ML estimates for materials that may not exist

crystal  symmetry  case  theory  remark  result
TiMnNi2As2O12  R3  -  ML-r2SCAN+U  -  mean electron mass 5 electron masses
zirconium titanium oxide (ZrTi5O12)  No. 8  (010)-oriented surface, from the bulk band edges  ML-HSE06  -  ionization potential 8.0 eV
Ca3Co4Ga4 intermetallic  No. 156  -  ML-r²SCAN  -  estimated band gap 0.0 eV
NaTaO3/BaSnO3 grown on SrTiO3(001)  -  -  an ML model of a dielectric-dependent hybrid+SOC  this method failed a lab check  hole barrier from the first layer into the second 0.2 eV
ScNbMo14 intermetallic  No. 1  -  ML-r2SCAN, quasi-harmonic to first order  -  mean linear thermal expansion at 300 K by r2SCAN 6 10⁻⁶/K
orthorhombic Mo2C(101)/rhombohedral Al2O3(0001) contact  -  -  ML-r2SCAN+rVV10 with HSE06 band edges  this method failed a lab check  electron barrier 4.2 eV
YNiRhB2C (116)  No. 119  -  ML-RPBE  -  adsorption energy of H by RPBE -0.6 eV
GeSc2Se4  P-1  interstitial H  ML-r2SCAN with HSE06 band edges  further charges may be stable  transition level above valence band (+1/0) 0.9 eV